Surrogate-model predictions

SiS2(110) on an YOF(01-12) substrate
functional: ML-predicted r2SCAN+rVV10
work of separation (WoS): 0.2 J m-2

Co2Al9(011) on a 6H SiC(0001)B substrate
functional: ML-predicted r2SCAN+rVV10
remark: this method failed a lab check: work of separation
work of separation (WoS): 3.51 J m-2

P-3m1 Ag2F(10-10) on P42/mnm TaO2(100)
functional: ML-predicted r2SCAN+rVV10
work of separation (WoS): 1.41 J m-2

Pm-3m ScAl3(100) on P-3m1 Sc2C(0001)
functional: ML-predicted r2SCAN+rVV10
work of separation (WoS): 3.02 J m-2

P-6m2 LiPd(10-10) on P42/mnm GeO2(100)
functional: ML-predicted r2SCAN+rVV10
remark: this method failed a lab check: work of separation
work of separation (WoS): 1.16 J m-2

V3Ge(100) on a SnO2(100) substrate
functional: ML-predicted r2SCAN+rVV10
remark: this method failed a lab check: work of separation
work of separation (WoS): 3.14 J m-2

NiTe2(0001) on a TiGe2(010) substrate
functional: ML-predicted r2SCAN+rVV10
work of separation (WoS): 0.94 J m-2

I4/mcm CuAl2(110) on Im-3m Mo(110)
functional: ML-predicted r2SCAN+rVV10
work of separation (WoS): 3.93 J m-2

TiRu(110) on an InOF(101) substrate
functional: ML-predicted r2SCAN+rVV10
remark: this method failed a lab check: work of separation
work of separation (WoS): 2.84 J m-2

Cr(110) on a Pt2B(10-10) substrate
functional: ML-predicted r2SCAN+rVV10
work of separation (WoS): 4.74 J m-2

Bi(0001) on a MgCO3(10−14) (calcite type) substrate
functional: ML-predicted r2SCAN+rVV10
remark: this method failed a lab check: a work of adhesion's change between two substrates
interfacial cleavage energy: 0.26 J m-2

In(101) on a SiO2(100) (rutile structure) substrate
functional: ML-predicted r2SCAN+rVV10
remark: this method failed a lab check: a work of adhesion's change between two substrates
interfacial cleavage energy: 0.33 J m-2

Pm-3m ScAl3(110) on P63/mcm Zr5Al3C(10-10)
functional: ML-predicted r2SCAN+rVV10
work of separation (WoS): 2.49 J m-2

SrMg(111) on a CaMg2N2(0001) substrate
functional: ML-predicted r2SCAN+rVV10
remark: this method failed a lab check: work of separation
work of separation (WoS): 1.02 J m-2

InSe(0001) [P63/mmc] on a cubic HfO2(111) substrate
functional: ML-predicted r2SCAN+rVV10
work of separation (WoS): 0.26 J m-2

tetragonal YSi2(001) on a RhTe(10-10) substrate
functional: ML-predicted r2SCAN+rVV10
work of separation (WoS): 1.75 J m-2

YbSi2(11-20) on a KI(100) substrate
functional: ML-predicted r2SCAN+rVV10
remark: this method failed a lab check: work of separation
work of separation (WoS): 0.36 J m-2

SbI3(0001) on a LaSeF(0001) substrate
functional: ML-predicted r2SCAN+rVV10
work of separation (WoS): 0.27 J m-2

Ir3Ge7(110) on a Li(110) substrate
functional: ML-predicted r2SCAN+rVV10
work of separation (WoS): 2.39 J m-2

LaZn5(0001) on a Pd(111) substrate
functional: ML-predicted r2SCAN+rVV10
work of separation (WoS): 4.09 J m-2

Pnma CoB(001) on R-3m BaTiF6(01-12)
functional: ML-predicted r2SCAN+rVV10
remark: this method failed a lab check: work of separation
work of separation (WoS): 0.74 J m-2

DyH2(111) on an In(101) substrate
functional: ML-predicted r2SCAN+rVV10
work of separation (WoS): 1.41 J m-2

AgInS2(110) on a ZnSnAs2(110) substrate
functional: ML-predicted r2SCAN+rVV10
work of separation (WoS): 1.3 J m-2

I41/amd Sn(110) on Fm-3m LaP(100)
functional: ML-predicted r2SCAN+rVV10
remark: this method failed a lab check: work of separation
work of separation (WoS): 1.04 J m-2